Estimates from a network trained on simulations for known or invented materials.

With ML-r²SCAN, we obtain for Au alloyed with Be (T = 500 K) a GB segregation free energy of -0.52 eV.

With ML-r²SCAN, we obtain for Al alloyed with N (T = 650 K) a GB segregation free energy of -0.34 eV.

Calculations on Sn in Al at 450 K with ML-r²SCAN yield a GB segregation free energy of -0.67 eV.

Calculations on Cr in Ti at 600 K with ML-r²SCAN yield a GB segregation free energy of -0.19 eV.

Calculations on Ru alloyed with Na (T = 900 K) with ML-r²SCAN yield a GB segregation free energy of -0.92 eV.

With ML-r²SCAN, we obtain for Ti alloyed with Be (T = 700 K) a GB segregation free energy of -0.38 eV.

Calculations on Ag alloyed with In (T = 800 K) with ML-r²SCAN yield a GB segregation free energy of -0.11 eV.

With ML-r²SCAN, we obtain for Cu alloyed with In (T = 850 K) a GB segregation free energy of -0.54 eV.

Calculations on Ru alloyed with Au (T = 550 K) with ML-r²SCAN yield a GB segregation free energy of -0.71 eV.

With ML-r²SCAN, we obtain for La in Pt at 500 K a GB segregation free energy of -1.42 eV.

With ML-r²SCAN, we obtain for Ir alloyed with F (T = 450 K) a GB segregation free energy of -1.59 eV.

With ML-r²SCAN, we obtain for Pd alloyed with Mo (T = 750 K) a GB segregation free energy of -0.17 eV.

With ML-r²SCAN, we obtain for Pt alloyed with W (T = 850 K) a GB segregation free energy of -0.02 eV.

With ML-r²SCAN, we obtain for Al alloyed with Be (T = 450 K) a GB segregation free energy of -0.38 eV.

With ML-r²SCAN, we obtain for Ir alloyed with Na (T = 600 K) a GB segregation free energy of -0.93 eV.

Calculations on Al alloyed with B (T = 800 K) with ML-r²SCAN yield a GB segregation free energy of -0.77 eV.

With ML-r²SCAN, we obtain for Cu alloyed with Mg (T = 600 K) a GB segregation free energy of -0.46 eV.

Calculations on Al alloyed with Au (T = 500 K) with ML-r²SCAN yield a GB segregation free energy of -0.45 eV.

With ML-r²SCAN, we obtain for Ge in Cu at 500 K a GB segregation free energy of -0.39 eV.

Calculations on Mn in Rh at 900 K with ML-r²SCAN yield a GB segregation free energy of -0.12 eV.

With ML-r²SCAN, we obtain for Ni alloyed with Ta (T = 750 K) a GB segregation free energy of -0.51 eV.

Calculations on Ti alloyed with Sc (T = 800 K) with ML-r²SCAN yield a GB segregation free energy of -0.11 eV.

Calculations on Mo alloyed with Ti (T = 900 K) with ML-r²SCAN yield a GB segregation free energy of -0.10 eV.

Calculations on Re in Cu at 700 K with ML-r²SCAN yield a GB segregation free energy of -0.26 eV.

With ML-r²SCAN, we obtain for Ag alloyed with Y (T = 650 K) a GB segregation free energy of -0.39 eV.

With ML-r²SCAN, we obtain for Ta alloyed with N (T = 750 K) a GB segregation free energy of -1.25 eV.

With ML-r²SCAN, we obtain for Ag alloyed with Se (T = 450 K) a GB segregation free energy of -0.35 eV.

With ML-r²SCAN, we obtain for Pt alloyed with C (T = 450 K) a GB segregation free energy of -0.39 eV.

With ML-r²SCAN, we obtain for Ag alloyed with K (T = 500 K) a GB segregation free energy of -0.86 eV.

Calculations on Ru in Al at 850 K with ML-r²SCAN yield a GB segregation free energy of -0.47 eV.

Calculations on As in Rh at 550 K with ML-r²SCAN yield a GB segregation free energy of -0.88 eV.